Surrogate-model predictions

Formula  Symmetry  Case  Method  Remark  Result
monoclinic HfO2  P21/c  migration of the I(O)–Vac(O) pair, charge state +3  ML-estimated r2SCAN  -  migration barrier 2.69 eV
ZB GaAs  -  vacancy–Ca complex (VAs–CaGa)  surrogate HSE06  -  pairing energy (> 0 is attractive) for (Ca(Ga)-Vac(As))²⁺ from Ca(Ga)⁻ + Vac(As)³⁺ 1.53 eV
monoclinic Ga2O3  -  vacancy–Mo complex (VO–MoGa)  ML-HSE06  -  pairing energy (> 0 is attractive) for (Mo(Ga)-Vac(O))⁴⁺ from Mo(Ga)²⁺ + Vac(O)²⁺ -1.22 eV
diamond cubic Si  Fd-3m  N–Pd complex (N(i)–Pd(Si))  ML-HSE06  -  pairing energy (> 0 is attractive) for (Pd(Si)-N(i))⁺ from Pd(Si)⁰ + N(i)⁺ 1.28 eV
rutile TiO2  P42/mnm  P–Mo complex (PTi–MoTi)  ML-HSE06  shallow levels aren't counted  triple donor level (3+/2+) above Ev 2.41 eV
SiC  F-43m  Ta migration by the vacancy mechanism, 3C, on Si's site, paired with a vacancy of Si, charge +4  estimated r2SCAN  -  migration barrier 4.46 eV
wurtzite BeO  P63mc  Si–C complex (SiBe–CO)  estimated HSE06  -  pairing energy (> 0 is attractive) for (C(O)-Si(Be))⁺ from C(O)⁻ + Si(Be)²⁺ 3.28 eV
zinc-blende ZnS  F-43m  B on Zn's site next to Ga on S's site  estimated HSE06  -  pairing energy (> 0 is attractive) for (B(Zn)-Ga(S))⁰ from B(Zn)⁺ + Ga(S)⁻ 1.4 eV
monoclinic ZrO2  P21/c  C–Ba complex (CO–BaZr)  estimated HSE06  shallow levels aren't counted  transition level (2−/4−) above Ev 4.21 eV
theta-Al2O3  C2/m  Br on O's site next to W on Al's site  ML-HSE06  -  pairing energy (> 0 is attractive) for (Br(O)-W(Al))⁺ from Br(O)⁺ + W(Al)⁰ 0.52 eV
rutile GeO2  -  Si–Na complex (SiO–NaGe)  surrogate HSE06  -  pairing energy (> 0 is attractive) for (Na(Ge)-Si(O))³⁻ from Na(Ge)³⁻ + Si(O)⁰ 0.53 eV
diamond-cubic Ge  -  vacancy–F complex (VGe–FGe)  surrogate HSE06  shallow levels aren't counted  acceptor level (0/−) above Ev 0.21 eV